These calculated values have been blurred a little, so none is exact

compound, system, theory, remark, 0/-1 charge-state transition energy above the VBM [eV]
baddeleyite-type HfO2, Ba_Hf-La_Hf complex, approximate HSE06, the host may rearrange around Ba_Hf–La_Hf(0); the host may rearrange around Ba_Hf–La_Hf(-1), 0.73